Surrogate-model predictions for real and hypothetical materials (not calculations).

Compound; Symmetry; Method; Estimated band gap with spin-orbit coupling [eV]
SrMgAl2Ga; I-4m2; ML-r²SCAN; 0.0
O6UY2; No. 13; ML-r²SCAN; 1.9
K6Cr2Se9S3; P1; ML-r²SCAN+rVV10; 0.8
Al3IrMn2; No. 166; ML-r²SCAN; 0.0
Ge12H13O4P; No. 2; ML-HSE; 2.8
As6CaFeMoNb2O24; No. 146; ML-r²SCAN+U; 1.0
Al12Mn7; No. 2; ML-r²SCAN; 0.0
AsCaRu; No. 129; ML-r²SCAN; 0.0